Surrogate-model predictions

formula & symmetry & system & method & result \\
\hline
alpha-Al2O3 & R-3c & La on Al's site next to Sn on Al's site & ML-HSE06 hybrid DFT & binding energy for La$_\text{Al}^{+}$ + Sn$_\text{Al}^{+}$ → (La$_\text{Al}$-Sn$_\text{Al}$)$^{2+}$ (positive means attraction) -0.07 eV \\
HfO2 & Pca21 & S on O's site next to interstitial Co & ML-predicted HSE06 hybrid DFT & binding energy for neutral defects (positive means attraction) 0.45 eV \\
wurtzite aluminum nitride & P6$_{3}$mc & complex of a Mn-on-Al substitution and an interstitial K atom (Mn$_\text{Al}$–K$_\text{i}$) & ML-estimated HSE06 hybrid DFT & binding energy for Mn$_\text{Al}^{-}$ + K$_\text{i}^{+}$ → (Mn$_\text{Al}$-K$_\text{i}$)$^{0}$ (positive means attraction) 0.9 eV \\
diamond cubic silicon & Fd-3m & complex of a substitutional P impurity and a native Si interstitial (P$_\text{Si}$–Si$_\text{i}$) & surrogate HSE06 hybrid DFT & binding energy for neutral defects (positive means attraction) 1.24 eV \\
β-gallium oxide & - & complex of a Li-on-Ga substitution and an interstitial Na atom (Li$_\text{Ga}$–Na$_\text{i}$) & ML-HSE06 hybrid DFT & binding energy for Li$_\text{Ga}^{0}$ + Na$_\text{i}^{+}$ → (Li$_\text{Ga}$-Na$_\text{i}$)$^{+}$ (positive means attraction) 0.72 eV \\
monoclinic HZO & Pc & complex of a Mg-on-Hf substitution and an interstitial Na atom (Mg$_\text{Hf}$–Na$_\text{i}$), atomically ordered alloy & estimated HSE06 hybrid DFT & binding energy for Mg$_\text{Hf}^{0}$ + Na$_\text{i}^{+}$ → (Mg$_\text{Hf}$-Na$_\text{i}$)$^{+}$ (positive means attraction) 0.69 eV \\
rhombohedral LaAlO3 & R-3c & Be on La's site next to Sc on La's site & ML-predicted HSE06 hybrid DFT & binding energy for Fermi energy at the valence band edge (positive means attraction) 0.19 eV \\
zincblende indium phosphide & F-43m & complex of an Al-on-In substitution and a Sc-on-In substitution (Al$_\text{In}$–Sc$_\text{In}$) & ML-HSE06 hybrid DFT & binding energy for neutral defects (positive means attraction) -0.04 eV \\
α-quartz germanium dioxide & - & complex of a Hf-on-Ge substitution and an interstitial K atom (Hf$_\text{Ge}$–K$_\text{i}$) & ML-HSE06 hybrid DFT & binding energy for Hf$_\text{Ge}^{0}$ + K$_\text{i}^{+}$ → (Hf$_\text{Ge}$-K$_\text{i}$)$^{+}$ (positive means attraction) 0.25 eV \\
α-tin monoxide & - & complex of a Br-on-O substitution and an interstitial vanadium atom & surrogate HSE06 hybrid DFT & binding energy for Br$_\text{O}^{+}$ + vanadium$_\text{i}^{+}$ → (Br$_\text{O}$-vanadium$_\text{i}$)$^{2+}$ (positive means attraction) -0.13 eV \\
hexagonal lanthanum oxide & - & complex of a F-on-O substitution and a P-on-La substitution (F$_\text{O}$–P$_\text{La}$) & surrogate HSE06 hybrid DFT & binding energy for F$_\text{O}^{-}$ + P$_\text{La}^{3-}$ → (F$_\text{O}$-P$_\text{La}$)$^{4-}$ (positive means attraction) 0.98 eV \\
zincite (zinc oxide) & - & complex of an interstitial F atom and an interstitial Mn atom (F$_\text{i}$–Mn$_\text{i}$) & ML-HSE06 hybrid DFT & binding energy for F$_\text{i}^{-}$ + Mn$_\text{i}^{+}$ → (F$_\text{i}$-Mn$_\text{i}$)$^{0}$ (positive means attraction) 0.96 eV \\
tetragonal strontium titanate & - & complex of a Ga-on-O substitution and an interstitial Be atom (Ga$_\text{O}$–Be$_\text{i}$) & ML-estimated HSE06 hybrid DFT & binding energy for Ga$_\text{O}^{5+}$ + Be$_\text{i}^{2+}$ → (Ga$_\text{O}$-Be$_\text{i}$)$^{7+}$ (positive means attraction) -0.23 eV \\
monoclinic zirconia & P2$_{1}$/c & complex of a Re-on-Zr substitution and a native O interstitial (Re$_\text{Zr}$–O$_\text{i}$) & surrogate HSE06 hybrid DFT & binding energy for Re$_\text{Zr}^{2+}$ + O$_\text{i}^{2-}$ → (Re$_\text{Zr}$-O$_\text{i}$)$^{0}$ (positive means attraction) 1.18 eV \\
rutile tin dioxide & P4$_{2}$/mnm & complex of a Ti-on-Sn substitution and a Sn-site vacancy (Ti$_\text{Sn}$–V$_\text{Sn}$) & ML-HSE06 hybrid DFT & binding energy for Ti$_\text{Sn}^{2+}$ + V$_\text{Sn}^{0}$ → (Ti$_\text{Sn}$-V$_\text{Sn}$)$^{2+}$ (positive means attraction) 1.77 eV \\
molybdenite (molybdenum disulfide) & P6$_{3}$/mmc & complex of an I-on-S substitution and a Re-on-Mo substitution (I$_\text{S}$–Re$_\text{Mo}$) & surrogate HSE06 hybrid DFT & binding energy for neutral defects (positive means attraction) 0.1 eV \\